Crystal & Space group & System & Method & Result \\
\hline
Cl2Cu2O6Se2Sr & P2_1, #4 & - & ML-r2SCAN+U & lead of parallel spins over the best other order -5 meV per magnetic atom \\
Rb3TaPo2S2 & Fmm2 & - & ML-r2SCAN+rVV10 shifted to the HSE06 gap & direct absorption at 589 nm 0.1 per μm \\
CsRbPdI4 & Pmmm & - & ML-r2SCAN+rVV10 shifted to the HSE06 gap & direct absorption at 589 nm 0.0 per μm \\
IrYZn & C2/m, #12 & - & ML-r2SCAN & sunlight absorbed by an opaque piece 43.3 % \\
YbPtSn & Pnma & - & ML-r2SCAN & highest plasma frequency 3.65 eV \\
CaFeLuO6Po & Pc, #7 & - & ML-r2SCAN+U and HSE06 & largest shear thickness coupling k2 2.1 % \\
Co2Cr2Ni13Pd & C2/m, #12 & - & ML-r2SCAN & interband ε2 (1.5 eV) 41.8 \\
AlMgV6 & Pm-3, #200 & - & ML-r2SCAN & interband ε2 (3 eV) 18.6 \\
Al8Au7Co10Ru2Zr & R-3m, #166 & - & ML-r2SCAN & Young's modulus 176 GPa \\
SnPF & P-1 & at 300 K & ML-r2SCAN & frequency below which heat is carried (90%) 131 cm-1 \\
Ca2O4Pb & Fd-3m, #227 & - & ML-r2SCAN & ionic permittivity 7.5 \\
Cr2Fe2O7 & Fd-3m, #227 & - & ML-r2SCAN & mean field temperature 695 K \\
CNb2O6 & P2_1/c, #14 & - & ML-GW (G0W0@r2SCAN) & estimated least direct gap with spin-orbit coupling 3.72 eV \\
HgZnSe (Hg content 12.5%)/GaAs heterojunction, (001) orientation, at the in-plane lattice constant of GaAs & - & - & ML-HSE06 + SOC & estimated first layer's gap 1.85 eV \\
HfK6Na2Ni8Te16U3 & C2/m, #12 & - & ML-r2SCAN+rVV10 & cohesive energy 3.91 eV/atom \\
AgSb2Zr6 & P-62m, #189 & - & ML-r2SCAN & states at Fermi level 0.78 per eV per atom \\